Output of a DFT surrogate for materials that may not exist:

Task: estimate the ML-r2SCAN+rVV10 result for SrVO3(110) with a Ga(010) overlayer (remark: this method failed a lab check).
Answer: separation work 0.95 J/m^2

Q: What does ML-r2SCAN+U give for the (001) surface of Co2As2O7 (P-1) (from the bulk band edges)?
A: The IP is 7.24 eV.

Task: estimate the ML-r2SCAN+rVV10 with HSE06 band edges result for NaBr(100) on an InGaAs2(100) [zincblende (110)] substrate.
Answer: valence band offset (film relative to the substrate) -2.61 eV

Task: estimate the ML-r2SCAN result for a Be3Nb/ZrO2 stack (remark: a learned potential made the glass; this method failed a lab check).
Answer: effective work function (EWF) 3.81 eV